Task: estimate the ML-r2SCAN with HSE06 band edges result for S on Zn's site in La2ZnS4 [Pnma] (remark: further charges may be stable).
Answer: (0/-) thermodynamic transition level above the valence band edge 1.47 eV

Task: estimate the ML-r2SCAN result for amorphous Ge23As46Se31 (remark: a learned potential made the glass).
Answer: static k value 13.4

Task: estimate the ML-r2SCAN result for IrInLaO$_6$ [P-31c].
Answer: effective mass (holes) 4.0 m_0

Q: What does ML-r2SCAN give for TlPO$_2$F$_2$(101) [Cmcm] (from the bulk band edges)?
A: The ionisation energy is 7.18 eV.